ML-DD-RSH-CAM predicts that a substitutional Co impurity at the Cu site (CoCu) in CuTb3SiSe7 in No. 173 (remark: further charges may be stable; 4f levels left out) has a charge-state transition level (+1/0) referenced to the VBM of 2.0 eV. ML-HSE06 predicts that a substitutional C impurity at the O site (CO) in MgCa2O3 in No. 164 (remark: further charges may be stable) has a charge-state transition level (+1/0) referenced to the VBM of 2.3 eV. ML-DD-RSH-CAM gives a H interstitial defect (H(i)) in Zn3YN3 in No. 194 (remark: further charges may be stable) a charge-state transition level (+1/0) referenced to the VBM of 2.1 eV. ML-r²SCAN with HSE06 band edges gives Mo on Ca's site in Ca2Be8MoN8 in I212121 (remark: further charges may be stable) a charge-state transition level (+1/0) referenced to the VBM of 1.1 eV. ML-r²SCAN with HSE06 band edges predicts that a substitutional Cl impurity at the O site (ClO) in Na3SbO3 in No. 217 (remark: further charges may be stable) has a charge-state transition level (+1/0) referenced to the VBM of 2.0 eV. ML-HSE06 gives a substitutional N impurity at the O site (NO) in SrWO4 (strontium tungstate) in No. 88 (remark: further charges may be stable) a charge-state transition level (+1/0) referenced to the VBM of 1.9 eV. ML-HSE06 predicts that a Mg vacancy defect (VMg) in MgZnSi2N4 in No. 82 (remark: further charges may be stable) has a charge-state transition level (+1/0) referenced to the VBM of 0.9 eV. ML-HSE06 predicts that a substitutional F impurity at the S site (FS) in HgCu2SiTe3S in No. 8 (remark: further charges may be stable) has a charge-state transition level (+1/0) referenced to the VBM of 0.8 eV. ML-HSE06 gives a substitutional O impurity at the Bi site (OBi) in BiCa3N in No. 221 (remark: further charges may be stable) a charge-state transition level (+1/0) referenced to the VBM of 0.6 eV. ML-HSE06 gives C on N's site in ScN in F-43m (remark: further charges may be stable) a charge-state transition level (+1/0) referenced to the VBM of 0.8 eV. ML-DD-RSH-CAM predicts that a Se antisite on the Cd site (SeCd) in ordered CdTe0.875Se0.125 in No. 216 (remark: further charges may be stable) has a charge-state transition level (+1/0) referenced to the VBM of 0.4 eV. ML-r²SCAN+rVV10 with HSE06 band edges gives a substitutional La impurity at the In site (LaIn) in InMg2AgTe4 in No. 121 (remark: further charges may be stable) a charge-state transition level (+1/0) referenced to the VBM of 0.1 eV.